1. AlTaO4 (C2/m), N_O defect, under the most favorable growth conditions for the defect: ML-r2SCAN with HSE06 band edges (remark: further charges may be stable) ΔHf (EF = E_VBM + Eg/2) 2.0 eV
2. ordered Ba0.25Sr0.75O (Pm-3m), La_Sr defect: an ML model of the study of a defect (r2SCAN, against HSE06's band edges, with one trapped carrier's self-interaction removed) (remark: further charges may be stable) E_form (mid-gap Fermi level, growth conditions favoring the defect) -1.7 eV
3. SrCuSbOSe2 (P21/m), Sn_Sb defect, under the most favorable growth conditions for the defect: ML-r2SCAN with HSE06 band edges (remark: further charges may be stable) ΔHf (EF = E_VBM + Eg/2) 0.3 eV
4. ScInO3 (Pnma), V_Sc defect, under the most favorable growth conditions for the defect: ML-r2SCAN with HSE06 band edges (remark: further charges may be stable) ΔHf (EF = E_VBM + Eg/2) 2.4 eV
5. CaSi2S5 (C2/m), Ca_S defect, under the most favorable growth conditions for the defect: ML-r2SCAN with HSE06 band edges (remark: further charges may be stable) ΔHf (EF = E_VBM + Eg/2) 3.0 eV
6. ordered SrSe0.25S0.75 (C2/m), V_Se defect, under the most favorable growth conditions for the defect: ML-r2SCAN with HSE06 band edges (remark: further charges may be stable) ΔHf (EF = E_VBM + Eg/2) -0.8 eV
7. ordered Mg0.5Zn0.5S (P-4m2), H_i defect, under the most favorable growth conditions for the defect: ML-r2SCAN with HSE06 band edges (remark: further charges may be stable) ΔHf (EF = E_VBM + Eg/2) 1.9 eV
8. K2LaBiTe4 (P2/m), La vacancy, in the growth that favours it most: ML-r2SCAN+rVV10 with HSE06 band edges (remark: further charges may be stable) ΔHf (EF = E_VBM + Eg/2) 1.5 eV
9. La4Si2O7Se3 (I41/amd), P_Si defect, under the most favorable growth conditions for the defect: ML-r2SCAN with HSE06 band edges (remark: further charges may be stable) ΔHf (EF = E_VBM + Eg/2) 0.8 eV
10. AgSi2BO6 (C2/c), Ga_Si defect, under the most favorable growth conditions for the defect: ML-r2SCAN with HSE06 band edges (remark: further charges may be stable) ΔHf (EF = E_VBM + Eg/2) 0.1 eV
11. Mg2GeSe4 (Pnma), Sb on Ge's site, in the growth that favours it most: ML-r2SCAN with HSE06 band edges (remark: further charges may be stable) ΔHf (EF = E_VBM + Eg/2) 0.8 eV
12. ZnBeTe2 (Pmn21), Yb_Zn defect, under the most favorable growth conditions for the defect: ML-r2SCAN+rVV10 with HSE06 band edges (remark: further charges may be stable) ΔHf (EF = E_VBM + Eg/2) 1.7 eV
13. Mg3Nb6Si4O26 (P-62m), Zr_Nb defect, under the most favorable growth conditions for the defect: ML-r2SCAN with HSE06 band edges (remark: further charges may be stable) ΔHf (EF = E_VBM + Eg/2) 0.5 eV
14. BaGaAlTe4 (P4/nbm), Mg_Al defect, under the most favorable growth conditions for the defect: ML-r2SCAN+rVV10 with HSE06 band edges (remark: further charges may be stable) ΔHf (EF = E_VBM + Eg/2) 0.5 eV
15. Mg2ZnO3 (P-3m1), F_i defect, under the most favorable growth conditions for the defect: ML-r2SCAN with HSE06 band edges (remark: further charges may be stable) ΔHf (EF = E_VBM + Eg/2) 4.2 eV
16. Sn15Os3O14 (Cm), V_Sn defect, under the most favorable growth conditions for the defect: ML-r2SCAN with HSE06 band edges (remark: further charges may be stable) ΔHf (EF = E_VBM + Eg/2) 3.0 eV
17. Cs2SiS3 (C2/m), B_i defect: an ML model of the study of a defect (r2SCAN, against HSE06's band edges, with one trapped carrier's self-interaction removed) (remark: further charges may be stable) E_form (mid-gap Fermi level, growth conditions favoring the defect) 2.7 eV
18. CdS (F-43m), N_S defect, under the most favorable growth conditions for the defect: ML-r2SCAN with HSE06 band edges (remark: further charges may be stable) ΔHf (EF = E_VBM + Eg/2) 3.1 eV
19. ordered AlSb0.75As0.25 (P-43m), vanadium-for-aluminum substitution: an ML model of the study of a defect (r2SCAN+rVV10, against HSE06's band edges, with one trapped carrier's self-interaction removed) (remark: further charges may be stable) E_form (mid-gap Fermi level, growth conditions favoring the defect) 1.5 eV
20. Ti7Ge7P2O33 (Cm), Cr on Ti's site, in the growth that favours it most: ML-r2SCAN with HSE06 band edges (remark: further charges may be stable) ΔHf (EF = E_VBM + Eg/2) 0.4 eV
21. monoclinic Y2MoO6, Cl_O defect: an ML model of the study of a defect (r2SCAN, against HSE06's band edges) (remark: further charges may be stable) E_form (mid-gap Fermi level, growth conditions favoring the defect) 1.0 eV
22. CdBe2Se3 (Fdd2), O on Se's site: an ML model of the study of a defect (r2SCAN, against HSE06's band edges, with one trapped carrier's self-interaction removed) (remark: further charges may be stable) E_form (mid-gap Fermi level, growth conditions favoring the defect) 2.0 eV
23. CuScSnSeS2 (Cmcm), Mg_Sc defect: an ML model of the study of a defect (r2SCAN, against HSE06's band edges, with one trapped carrier's self-interaction removed) (remark: further charges may be stable) E_form (mid-gap Fermi level, growth conditions favoring the defect) 0.1 eV
24. AlSb (P63mc), Ru_Sb defect, under the most favorable growth conditions for the defect: ML-r2SCAN+rVV10 with HSE06 band edges (remark: further charges may be stable) ΔHf (EF = E_VBM + Eg/2) 2.5 eV